| Compound | Symmetry | System | Theory | Migration barrier [eV] |
|---|---|---|---|---|
| CsSmCdS<sub>3</sub> | Cmcm, No. 63 | migration of the Sm interstitial, ion charge: 2, path: the easiest | ML-r2SCAN+rVV10 on a learned potential's paths | 1.47 |
| V<sub>3</sub>Se<sub>4</sub> | C2/m, No. 12 | Se vacancy migration, path: the easiest | ML-r2SCAN on a learned potential's paths | 1.47 |
| LiCo<sub>11</sub>O<sub>12</sub> | C2/m, No. 12 | Co vacancy migration, ion charge: 3, path: the easiest | ML-r2SCAN on a learned potential's paths | 1.20 |
| MnO2 | Pnma | O migration by the vacancy mechanism, path: the easiest | ML-r2SCAN+U on a learned potential's paths | 1.39 |
| Na<sub>14</sub>Mn<sub>3</sub>VS<sub>9</sub>O<sub>4</sub> | R-3m, No. 166 | Na vacancy migration, ion charge: 1, path: the easiest | ML-HSE06 on a learned potential's paths | 0.42 |
| ZrTiS<sub>2</sub>O<sub>2</sub> | P4/nmm, No. 129 | S vacancy migration, ion charge: 3, path: the easiest | ML-HSE06 on a learned potential's paths | 0.98 |
| Ba<sub>3</sub>Al<sub>2</sub>O<sub>6</sub> | I4/mmm, No. 139 | Ba vacancy migration, ion charge: 2, path: the easiest | ML-HSE06 on a learned potential's paths | 1.64 |
| Ir<sub>7</sub>Ga | Im-3m, No. 229 | Ir vacancy migration, path: the easiest | ML-r2SCAN on a learned potential's paths | 2.29 |
| Al2N | I41/amd | N migration by the vacancy mechanism, path: the easiest | ML-r2SCAN on a learned potential's paths | 2.95 |
| Mn<sub>7</sub>Nb<sub>8</sub>Pt<sub>3</sub> | Pm-3m, No. 221 | migration of the Mn interstitial, path: the easiest | ML-r2SCAN on a learned potential's paths | 0.58 |
| CaAgP | Pnma, No. 62 | migration of the P interstitial, path: the easiest | ML-r2SCAN+rVV10 on a learned potential's paths | 0.65 |
| Cs7RaSiBr3O5 | P-1 | Ra migration by the vacancy mechanism, charge: 2, path: the easiest | ML-r2SCAN on a learned potential's paths | 1.31 |
| BiP<sub>3</sub>Se<sub>6</sub> | R-3m, No. 166 | migration of the Se interstitial, path: the easiest | ML-r2SCAN+rVV10 on a learned potential's paths | 0.42 |
| HfTi3C4 | Fm-3m | C migration by the interstitial mechanism, path: the easiest | ML-r2SCAN on a learned potential's paths | 0.51 |
| Mg<sub>8</sub>Nb<sub>3</sub>N<sub>12</sub> | P6<sub>3</sub>/mmc, No. 194 | N vacancy migration, path: the easiest | ML-r2SCAN on a learned potential's paths | 1.39 |
| Sr<sub>2</sub>CO<sub>4</sub> | I4<sub>1</sub>/acd, No. 142 | Sr vacancy migration, ion charge: 2, path: the easiest | ML-r2SCAN+U on a learned potential's paths | 1.38 |
| copper indium sulfide | I-42d, No. 122 | migration of the Cu interstitial, ion charge: 1, path: the easiest | ML-r2SCAN on a learned potential's paths | 0.08 |
| Sn3Bi | P-4m2 | Sn migration by the vacancy mechanism, path: the easiest | ML-r2SCAN on a learned potential's paths | 0.26 |
| SrIn<sub>2</sub>P<sub>2</sub> | P6<sub>3</sub>/mmc, No. 194 | migration of the Sr interstitial, ion charge: 3, path: the easiest | ML-HSE06 on a learned potential's paths | 0.95 |
| Sc<sub>3</sub>GaN<sub>4</sub> | Pm-3m, No. 221 | N vacancy migration, path: the easiest | ML-r2SCAN on a learned potential's paths | 2.20 |
| Ba<sub>3</sub>Hf<sub>2</sub>GeS<sub>6</sub>O<sub>3</sub> | R-3, No. 148 | Ba vacancy migration, ion charge: 2, path: the easiest | ML-r2SCAN on a learned potential's paths | 1.51 |
| Mg2Si | Fm-3m | Mg migration by the vacancy mechanism, charge: 2, path: the easiest | ML-HSE06 on a learned potential's paths | 0.49 |
| TiCdCuSi<sub>2</sub>O<sub>8</sub> | P6<sub>3</sub>/mmc, No. 194 | Ti vacancy migration, ion charge: 3, path: the easiest | ML-HSE06 on a learned potential's paths | 2.46 |
| ScAlNiSb<sub>2</sub>Ir | P1, No. 1 | migration of the Sc interstitial, path: the easiest | ML-r2SCAN on a learned potential's paths | 1.17 |